Estimates, from a fitted model

# ML-estimated fundamental gap [eV]; ML-estimated enthalpy of formation [eV/at.]
InSeCl = 2.71, -0.96
HgTe<sub>0.03</sub>S<sub>0.97</sub> = 1.06, -0.24
CsTb0.3Gd0.7S2 = 3.58, -2.11
Ni<sub>0.32</sub>Cd<sub>0.48</sub>In<sub>2.1</sub>Ag<sub>0.1</sub>Te<sub>4</sub> = 0.67, -0.37
Al<sub>0.62</sub>Cu<sub>0.2025</sub>Ge<sub>0.365</sub>Ni<sub>0.4725</sub>S<sub>2</sub> = 1.52, -0.80
Rb<sub>3</sub>PO<sub>4</sub> = 5.87, -2.48
Nd<sub>2</sub>Mg<sub>2</sub>Se<sub>2</sub>O<sub>3</sub> = 3.27, -2.87
Fm-3m BaB<sub>12</sub> = 1.23, -0.26
Sr<sub>3</sub>Fe<sub>2</sub>Br<sub>6</sub>O<sub>20</sub> = 2.81, -0.92
Ga<sub>0.85</sub>Al<sub>0.15</sub>MgO<sub>3</sub> = 5.35, -2.62
Sr3ZnN2O = 1.75, -1.36
Cd<sub>2.85</sub>Be<sub>0.15</sub>Sb<sub>2</sub> = 0.40, -0.07
Cu<sub>0.5</sub>GePb<sub>1.75</sub>S<sub>3.8</sub>Se<sub>0.2</sub> = 1.55, -0.50
Bi<sub>2</sub>SBr<sub>2</sub>O<sub>11</sub> = 3.92, -0.67
Sr<sub>0.4</sub>Ba<sub>1.6</sub>La<sub>0.036</sub>NbInO<sub>6.05</sub> = 3.63, -2.95
Imma La<sub>0.1</sub>Ti<sub>1.9</sub>O<sub>2.28</sub>N<sub>0.66</sub> = 0.41, -2.87
CaCuSeF = 2.92, -2.21
KBi<sub>2</sub>IO<sub>6</sub> = 3.03, -1.09
CsZr<sub>0.73</sub>W<sub>1.27</sub>O<sub>6</sub> = 3.63, -2.67
BaNaGa<sub>5</sub>O<sub>9</sub> = 4.29, -2.38
Na<sub>2</sub>LiGaH<sub>6</sub> = 3.91, -0.20
Cu<sub>1.84</sub>Na<sub>0.16</sub>SeS<sub>3</sub> = 1.51, -0.20
Fdd2 HfS<sub>2</sub>Cl<sub>12</sub> = 3.42, -0.88
Nd<sub>0.27</sub>Lu<sub>0.73</sub>VO<sub>4</sub> = 3.60, -3.14